Estimates, from a fitted model

compound | ML-estimated enthalpy of formation from the elements [eV/atom]
LiSrN: -0.60
B₂Ir₂O₇: -1.64
EuCs₃H₄Br₇: -1.46
orthorhombic Si₄N₁₃ [Pbam, orthorhombic]: -0.19
PI₅: -0.08
Gd₃GeO: -1.73
MgRh3: -0.23
RuIn₂: -0.15
Nd4ZrO8: -3.81
Hf7As10 [Aea2]: -0.99
Bi₂Pr₂O₉: -2.09
LuNaRb₂Cl₆: -2.44
Sc₅Ag₃: -0.23
Cs3La2F9 [P63/mmc]: -3.80
Al₂NaO: -1.25
cubic Sn₀.₃₃Ge₀.₆₇ [Fd3̄m, cubic]: 0.02
MoSr₃O₆: -2.85
CsH₃WO₅: -1.70
Ag₃P: 0.03
CdS3O4: -1.17
Ni₈Sc₃: -0.44
hexagonal SrLuSi₂Al₂O₂N₅ [P6₃mc, hexagonal]: -2.08
VCd₃: 0.11
Li₉Br₆N₂: -1.33